# ML estimates for known or invented materials (not first-principles results)

In0.75Ga0.25As0.6875P0.3125/In0.625Ga0.375As0.8125P0.1875, (001) orientation, at the in-plane lattice constant of InP by ML-HSE06 + SOC (remark: this method failed a lab check) → band offset CBM(In0.625Ga0.375As0.8125P0.1875) − CBM(In0.75Ga0.25As0.6875P0.3125) 0.0 eV
Ga0.8125Al0.1875N/Mg0.125Cd0.1875Zn0.6875O, (0001) orientation, at the in-plane lattice constant of GaN by ML-HSE06 + SOC (remark: this method failed a lab check) → band offset CBM(Mg0.125Cd0.1875Zn0.6875O) − CBM(Al0.1875Ga0.8125N) -0.9 eV
Hg0.375Zn0.625S0.25Te0.75/GaP, (110) orientation, at the in-plane lattice constant of GaAs0.125P0.875 by ML-HSE06 + SOC (remark: this method failed a lab check) → band offset CBM(GaP) − CBM(Hg0.375Zn0.625S0.25Te0.75) 0.8 eV
GaP0.75As0.25/In0.125Al0.25Ga0.625As0.0625P0.0625Sb0.875, (001) orientation, at the in-plane lattice constant of GaAs by ML-HSE06 + SOC (remark: this method failed a lab check) → band offset CBM(In0.125Al0.25Ga0.625As0.0625P0.0625Sb0.875) − CBM(GaAs0.25P0.75) 0.0 eV
Si/Si0.9375Ge0.0625 on Si(001) by ML-HSE06 + SOC (remark: this method failed a lab check) → band offset CBM(Si0.9375Ge0.0625) − CBM(Si) 0.0 eV
Ga0.375Al0.625N/Al0.875In0.125N, (10−10) orientation, at the in-plane lattice constant of GaN by ML-HSE06 + SOC (remark: this method failed a lab check) → band offset CBM(In0.125Al0.875N) − CBM(Al0.625Ga0.375N) -0.1 eV
In0.5Al0.375Ga0.125As/In0.5Al0.5As0.5P0.5, (001) orientation, at the in-plane lattice constant of InP by ML-HSE06 + SOC (remark: this method failed a lab check) → band offset CBM(In0.5Al0.5As0.5P0.5) − CBM(In0.5Al0.375Ga0.125As) 0.4 eV
In0.125Ga0.875As0.125Sb0.875/In0.1875Al0.8125As0.6875Sb0.3125, (001) orientation, at the in-plane lattice constant of MgSe by ML-HSE06 + SOC (remark: this method failed a lab check) → band offset CBM(In0.1875Al0.8125As0.6875Sb0.3125) − CBM(In0.125Ga0.875As0.125Sb0.875) 0.2 eV
AlN/In0.125Al0.625Ga0.25N, (10−10) orientation, at the in-plane lattice constant of GaN by ML-HSE06 + SOC (remark: this method failed a lab check) → band offset CBM(In0.125Al0.625Ga0.25N) − CBM(AlN) -0.9 eV
Cd0.75Hg0.25Se/GaSb, (110) orientation, at the in-plane lattice constant of InP0.5625Sb0.4375 by ML-HSE06 + SOC (remark: this method failed a lab check) → band offset CBM(GaSb) − CBM(Hg0.25Cd0.75Se) 0.8 eV
Ga0.75In0.25As/Mg0.125Cd0.875S, (001) orientation, at the in-plane lattice constant of GaAs by ML-HSE06 + SOC (remark: this method failed a lab check) → band offset CBM(Cd0.875Mg0.125S) − CBM(In0.25Ga0.75As) -0.2 eV
Ga0.3125In0.6875As/In0.9375Al0.0625As0.6875Sb0.3125, (001) orientation, at the in-plane lattice constant of GaAs by ML-HSE06 + SOC (remark: this method failed a lab check) → band offset CBM(In0.9375Al0.0625As0.6875Sb0.3125) − CBM(In0.6875Ga0.3125As) 0.1 eV
AlAs/Mg0.1875Cd0.8125S, (110) orientation, at the in-plane lattice constant of InP by ML-HSE06 + SOC (remark: this method failed a lab check) → band offset CBM(Cd0.8125Mg0.1875S) − CBM(AlAs) -0.7 eV
In0.125Ga0.875As0.8125Sb0.1875/In0.875Ga0.125As0.6875P0.3125 on Al0.0625Ga0.9375Sb(001) by ML-HSE06 + SOC (remark: this method failed a lab check) → band offset CBM(In0.875Ga0.125As0.6875P0.3125) − CBM(In0.125Ga0.875As0.8125Sb0.1875) 0.0 eV
In0.4375Ga0.5625As0.25P0.75/Ga0.6875In0.3125As, (001) orientation, at the in-plane lattice constant of In0.25Al0.75As by ML-HSE06 + SOC (remark: this method failed a lab check) → band offset CBM(In0.3125Ga0.6875As) − CBM(In0.4375Ga0.5625As0.25P0.75) -0.4 eV
Ga0.4375In0.5625As/In0.375Al0.375Ga0.25As, (001) orientation, at the in-plane lattice constant of InP by ML-HSE06 + SOC (remark: this method failed a lab check) → band offset CBM(In0.375Al0.375Ga0.25As) − CBM(In0.5625Ga0.4375As) 0.4 eV
In0.4375Ga0.5625As/Zn0.0625Mg0.9375S0.75Se0.25 on Si0.5Ge0.5(001) by ML-HSE06 + SOC (remark: this method failed a lab check) → band offset CBM(Zn0.0625Mg0.9375S0.75Se0.25) − CBM(In0.4375Ga0.5625As) 0.7 eV
Ga0.8125In0.1875As/Al0.1875Ga0.8125As0.625P0.375, (001) orientation, at the in-plane lattice constant of GaAs by ML-HSE06 + SOC (remark: this method failed a lab check) → band offset CBM(Al0.1875Ga0.8125As0.625P0.375) − CBM(In0.1875Ga0.8125As) 0.5 eV
GaP0.5As0.5/GaP0.6875As0.3125, (001) orientation, at the in-plane lattice constant of AlAs0.4375P0.5625 by ML-HSE06 + SOC (remark: this method failed a lab check) → band offset CBM(GaAs0.3125P0.6875) − CBM(GaAs0.5P0.5) -0.1 eV
In0.25Ga0.75As/AlAs0.75P0.25 on In0.4375Ga0.5625P(001) by ML-HSE06 + SOC (remark: this method failed a lab check) → band offset CBM(AlAs0.75P0.25) − CBM(In0.25Ga0.75As) 0.2 eV
InP0.8125Sb0.1875/Zn0.5625Cd0.4375S0.6875Se0.3125 on In0.5625Al0.4375P(001) by ML-HSE06 + SOC (remark: this method failed a lab check) → band offset CBM(Zn0.5625Cd0.4375S0.6875Se0.3125) − CBM(InP0.8125Sb0.1875) 0.1 eV
Ga0.125In0.875As/Al0.8125In0.1875Sb, (110) orientation, at the in-plane lattice constant of In0.75Ga0.25As by ML-HSE06 + SOC (remark: this method failed a lab check) → band offset CBM(In0.1875Al0.8125Sb) − CBM(In0.875Ga0.125As) 1.0 eV
Cd0.625Zn0.375Se/Al0.125Ga0.875As0.125Sb0.875, (001) orientation, at the in-plane lattice constant of GaSb by ML-HSE06 + SOC (remark: this method failed a lab check) → band offset CBM(Al0.125Ga0.875As0.125Sb0.875) − CBM(Zn0.375Cd0.625Se) 0.5 eV
Al0.5625In0.4375As/AlSb0.5As0.5, (110) orientation, at the in-plane lattice constant of InP by ML-HSE06 + SOC (remark: this method failed a lab check) → band offset CBM(AlAs0.5Sb0.5) − CBM(In0.4375Al0.5625As) 0.3 eV
Hg0.4375Mg0.5625S/In0.5Ga0.5As0.25P0.75 on Ge(110) by ML-HSE06 + SOC (remark: this method failed a lab check) → band offset CBM(In0.5Ga0.5As0.25P0.75) − CBM(Hg0.4375Mg0.5625S) 0.5 eV
Ga0.4375In0.5625As/InP0.6875As0.3125, (001) orientation, at the in-plane lattice constant of InP by ML-HSE06 + SOC (remark: this method failed a lab check) → band offset CBM(InAs0.3125P0.6875) − CBM(In0.5625Ga0.4375As) 0.2 eV
Ga0.6875In0.3125As/AlSb0.625As0.375, (001) orientation, at the in-plane lattice constant of GaP by ML-HSE06 + SOC (remark: this method failed a lab check) → band offset CBM(AlAs0.375Sb0.625) − CBM(In0.3125Ga0.6875As) -0.2 eV
Al0.4375Ga0.5625P0.8125Sb0.1875/GaP, (001) orientation, at the in-plane lattice constant of Al0.375Ga0.625P by ML-HSE06 + SOC (remark: this method failed a lab check) → band offset CBM(GaP) − CBM(Al0.4375Ga0.5625P0.8125Sb0.1875) 0.3 eV
Al0.1875In0.8125As/In0.125Al0.75Ga0.125Sb, (001) orientation, at the in-plane lattice constant of AlP0.3125Sb0.6875 by ML-HSE06 + SOC (remark: this method failed a lab check) → band offset CBM(In0.125Al0.75Ga0.125Sb) − CBM(In0.8125Al0.1875As) 0.9 eV
MgS0.3125Te0.6875/CdS0.625Se0.375 on InP0.5625Sb0.4375(110) by ML-HSE06 + SOC (remark: this method failed a lab check) → band offset CBM(CdS0.625Se0.375) − CBM(MgS0.3125Te0.6875) -1.5 eV
In0.1875Al0.0625Ga0.75As/Cd0.4375Mg0.5625S0.8125Se0.1875, (001) orientation, at the in-plane lattice constant of Si0.625Ge0.375 by ML-HSE06 + SOC (remark: this method failed a lab check) → band offset CBM(Cd0.4375Mg0.5625S0.8125Se0.1875) − CBM(In0.1875Al0.0625Ga0.75As) 0.0 eV
In0.625Ga0.375As0.5625P0.4375/GaSb on InP(110) by ML-HSE06 + SOC (remark: this method failed a lab check) → band offset CBM(GaSb) − CBM(In0.625Ga0.375As0.5625P0.4375) 0.6 eV